These calculated values have been blurred a little, so none is exact

At the approximate HSE06 level, a Ga atom occupying an Al site next to a Ti atom occupying an Al site in wurtzite AlN (P63mc) shows an association energy for Ga_Al(0) + Ti_Al(+1) → Ga_Al–Ti_Al(+1) of 0.02 eV.
At the approximate HSE06 level, N on O's site next to Ti on Hf's site in monoclinic HfO2 shows a transition level above valence band (+2/-1) of 1.71 eV.
At the approximate HSE06 level, substitutional Ge on the Ga site in the first coordination shell of a single C atom replacing O in β-Ga2O3 shows a neutral-state association energy of 1.55 eV.
According to approximate HSE06, the Sr_Zr-Ta_Zr complex in baddeleyite (ZrO2) (remark: the host may rearrange around Sr_Zr(0)) has a binding energy with pair and constituents neutral of 2.93 eV.
According to approximate HSE06, a single Ta atom replacing Hf directly beside the Ga_Hf substitutional defect in Hf0.5Zr0.5O2 in hafnia's polar orthorhombic form, with Hf and Zr in alternate (001) planes has a thermodynamic charge transition level (-1/-2) from the valence band of 5.35 eV.
At the approximate HSE06 level, a nearest-neighbor pair of Si on the C site and substitutional Ga on the Si sublattice in 4H-SiC (remark: Ga_Si–Si_C can rearrange into a lower defect) shows a binding energy (positive if they attract) (Ga_Si(-1) + Si_C(0) → Ga_Si–Si_C(-1)) of -0.61 eV.
According to approximate HSE06, Ge on Si's site next to Pt on Si's site in diamond cubic Si has a +2/+1 charge-state transition energy above the VBM of 0.32 eV.
According to approximate HSE06, a nearest-neighbor pair of a H interstitial and Al replacing an In atom in bixbyite In2O3 has a binding energy (Fermi level at the host's own trapped hole's level) of 0.23 eV.
At the approximate r2SCAN level, Al in interstitial configuration, q = +1 in GaN (P63mc) (wurtzite) shows an energy barrier for diffusion (excluding formation) (within the (0 0 1) plane) of 1.54 eV.
At the approximate HSE06 level, Sn on Si's site next to interstitial K in α-quartz SiO2 (remark: the host may rearrange around Sn_Si–K_i(-1)) shows a CBM-referenced depth of ε(+1/-1) of 2.7 eV.
At the approximate HSE06 level, the first-neighbour pair formed by a single Nb atom replacing Mo and one N atom in place of a host S atom in bulk 2H-MoS2 shows a 0/-1 ionization level above the VBM of 0.36 eV.
At the approximate r2SCAN level, interstitially diffusing H, q = -1 in Al2O3 (R-3c) (corundum) shows a migration barrier (in all three dimensions) of 1.22 eV.